Surrogate-model predictions

According to ML-predicted r2SCAN+rVV10, a film of MoGe2 (100) on Ni3Si (100) has a work of interfacial separation of 4.13 J m⁻².
At the ML-predicted r2SCAN+rVV10 level, a film of Ru (0001) on Pd4S (110) shows a work of interfacial separation of 4.22 J m⁻².
According to ML-predicted r2SCAN+rVV10, P4/mmm FeNi(001) on C2/c SrAl4O7(001) (remark: this method failed a lab check: work of separation) has a work of interfacial separation of 1.89 J m⁻².
At the ML-predicted r2SCAN+rVV10 level, a film of AlB2 (0001) on rhombohedral Ga2O3 (01-12) (remark: this method failed a lab check: work of separation) shows a work of interfacial separation of 2.31 J m⁻².
At the ML-predicted r2SCAN+rVV10 level, a film of Nb6C5 (110) on Ho (10-10) shows a work of interfacial separation of 3.72 J m⁻².
According to ML-predicted r2SCAN+rVV10, a film of PtSn2 (110) on Zr3AlN (010) has a work of interfacial separation of 3.45 J m⁻².
According to ML-predicted r2SCAN+rVV10, a film of ThTe (111) on Lu2Si2O7 (110) (remark: this method failed a lab check: work of separation) has a work of interfacial separation of 1.5 J m⁻².
At the ML-predicted r2SCAN+rVV10 level, the interface between Pt (001) and TaSi2 (11−21) (remark: this method has passed no lab check, and failed one on pairs that react) shows a work of separation (WoS) of 4.85 J m⁻².
According to ML-predicted r2SCAN+rVV10, a film of Pb (110) on cubic CuI (100) (remark: this method failed a lab check: work of separation) has a work of interfacial separation of 0.49 J m⁻².
According to ML-predicted r2SCAN+rVV10, a film of InS (010) on HgCdO2 (11-1) has a work of interfacial separation of 0.78 J m⁻².
According to ML-predicted r2SCAN+rVV10, a film of TbN (100) on SnO2 (100) has a work of interfacial separation of 1.39 J m⁻².
According to ML-predicted r2SCAN+rVV10, a film of Na2HgO2 (001) on SnO2 (100) has a work of interfacial separation of 0.39 J m⁻².
At the ML-predicted r2SCAN+rVV10 level, a film of SrNbO3 (010) on VN (100) shows a work of interfacial separation of 2.89 J m⁻².
According to ML-predicted r2SCAN+rVV10, P4/nmm SmSF(001) on P212121 As2O5(100) has a work of interfacial separation of 0.97 J m⁻².
According to ML-predicted r2SCAN+rVV10, a film of Nb2AlC (0001) on MgPd (100) has a work of interfacial separation of 4.14 J m⁻².
At the ML-predicted r2SCAN+rVV10 level, a film of cubic La (111) on Co2Al9 (001) shows a work of interfacial separation of 2.56 J m⁻².
According to ML-predicted r2SCAN+rVV10, the interface between Mg (0001) and SrO (001) (remark: this method failed a lab check: a work of adhesion's change between two substrates) has a work of separation (WoS) of 0.6 J m⁻².
According to ML-predicted r2SCAN+rVV10, a film of V2AlC (0001) on CuAl2 (110) has a work of interfacial separation of 4.67 J m⁻².
At the ML-predicted r2SCAN+rVV10 level, C2/m Pt3Si(10-1) on Fm-3m KH(110) (remark: this method failed a lab check: work of separation) shows a work of interfacial separation of 1.66 J m⁻².
At the ML-predicted r2SCAN+rVV10 level, a film of Ni3Ge (111) on RbPrSe2 (0001) (remark: this method failed a lab check: work of separation) shows a work of interfacial separation of 0.5 J m⁻².
According to ML-predicted r2SCAN+rVV10, a film of TiSi2 (010) [Cmcm] on NaAlF4 (010) (remark: this method failed a lab check: work of separation) has a work of interfacial separation of 0.66 J m⁻².
According to ML-predicted r2SCAN+rVV10, a film of Sc5Si3 (0001) on Ni3N (0001) has a work of interfacial separation of 3.93 J m⁻².
At the ML-predicted r2SCAN+rVV10 level, a film of Ta2C (0001) on Ar (100) (remark: this method failed a lab check: work of separation) shows a work of interfacial separation of 0.19 J m⁻².
According to ML-predicted r2SCAN+rVV10, P3121 GeO2(10-11) on P-43m Cu3VSe4(110) has a work of interfacial separation of 0.74 J m⁻².